Calculated results with some random noise added

When Hᵢ-Va(Zr) in zircon-type ZrSiO₄ is calculated with approximate HSE06 hybrid DFT, the binding energy Eb (Va(Zr)′′ + Hᵢ• ⇌ (Va(Zr)-Hᵢ)′, isolated defects minus complex) is 2.33 eV.

We ran approximate HSE06 hybrid DFT on B(Si)-Au(Si) in c-Si and found that its binding energy Eb (Au(Si)• + B(Si)′ ⇌ (Au(Si)-B(Si))×, isolated defects minus complex) is 0.03 eV.